{"formula": "Y2PtCu3", "sg": "#69", "xc": "ML-r²SCAN", "bare plasma frequency ωpl [eV]": 4.72}
{"formula": "LiCuBeMgTe4", "sg": "#82", "case": "(110) slab", "xc": "ML-r²SCAN", "E_surf [J/m^2]": 0.33}
{"formula": "RuAs2", "sg": "#14", "xc": "ML-r²SCAN", "Tr(κL)/3 of the isotopically pure material at 300 K (BTE, r2SCAN functional) [W/m·K]": 29.3}
{"formula": "Sr2IrB10", "sg": "#55", "xc": "ML-r²SCAN", "bulk modulus B [GPa]": 166}
{"formula": "amorphous Ge50Se34Te16", "xc": "ML-r²SCAN with HSE06's shift", "remark": "a learned potential made the glass; this method failed a lab check", "predicted Tauc band gap [eV]": 0.60}
{"formula": "SrCaPbZr3O9", "sg": "#62", "xc": "ML-HSE06", "high-frequency dielectric constant": 4.50}
{"formula": "Sr4Bi2Sb2Se5S5", "sg": "#36", "xc": "ML-r²SCAN+rVV10", "predicted VBM–CBM gap [eV]": 0.85}
{"formula": "K2ZnTe2", "sg": "#115", "case": "neutral Te vacancy (VTe), under tellurium-rich conditions", "xc": "ML-r²SCAN+rVV10", "defect formation energy [eV]": 3.16}
{"formula": "RaCd4O5", "sg": "#87", "xc": "ML-r²SCAN", "static εr": 28.6}
{"formula": "Y3Mg3Al10Ru", "sg": "#162", "xc": "ML-r²SCAN", "bulk modulus B [GPa]": 80}
{"formula": "Sr0.5Pb0.5TiO3/K0.5Ag0.5TaO3 heterostructure, pseudomorphic on SrTiO3(001)", "xc": "an ML model of a dielectric-dependent hybrid + spin-orbit coupling", "remark": "this method failed a lab check", "valence band offset (Sr0.5Pb0.5TiO3 relative to K0.5Ag0.5TaO3) [eV]": 0.88}
{"formula": "Li4TaNb3O12", "sg": "#146", "case": "O vacancy (VO)", "xc": "ML-DD-RSH-CAM", "remark": "further charges may be stable", "trap level Et − Ev (+1/0) [eV]": 5.33}
{"formula": "C10H17BN4O5", "sg": "#4", "xc": "ML-r²SCAN+rVV10", "enthalpy of formation [eV per atom]": -0.45}
{"formula": "aluminum arsenide (001) covered by ScRu", "xc": "ML-r²SCAN with HSE06 band edges", "remark": "this method failed a lab check", "electron Schottky barrier [eV]": 0.65}
{"formula": "In0.3125Al0.6875As/AlP0.375Sb0.625 on InP(001)", "xc": "ML-HSE06 + spin-orbit coupling", "remark": "this method failed a lab check", "valence band offset (In0.3125Al0.6875As relative to AlP0.375Sb0.625) [eV]": -0.33}
{"formula": "BaAlAgGe2", "sg": "#119", "xc": "ML-r²SCAN", "enthalpy of formation [eV per atom]": -0.40}
{"formula": "HfMn2TiNi6Al2", "sg": "P3m1", "xc": "ML-r²SCAN", "bulk modulus B [GPa]": 164}
{"formula": "Ge7Pd5Pt5", "sg": "C2/c", "xc": "ML-r²SCAN", "bulk modulus B [GPa]": 160}
{"formula": "fcc Al", "case": "Sn as a dilute alloying solute", "xc": "ML-r²SCAN", "E_sol relative to the pure solute element [eV]": 1.14}
{"formula": "Rb2Ba2US6", "sg": "C2/m", "case": "U on S's site", "xc": "ML-DD-RSH-CAM", "remark": "further charges may be stable", "trap level Et − Ev (0/-1) [eV]": 2.80}
{"formula": "Na2Sn(OH)6", "sg": "#14", "xc": "ML-r²SCAN", "hole effective mass [mₑ]": 11.7}
{"formula": "Cu(001) on RuO2(100) (rutile structure)", "xc": "ML-r²SCAN+rVV10", "remark": "this method failed a lab check", "interface separation energy [J/m^2]": 2.05}
{"formula": "LaBr3", "sg": "#176", "xc": "ML-r²SCAN and r²SCAN+rVV10", "static εr": 9.2}
{"formula": "MgB9N (0001)/K2HgO2 (101)", "xc": "ML-r²SCAN+rVV10 with HSE06 band edges", "valence band offset (MgB9N relative to K2HgO2) [eV]": 1.98}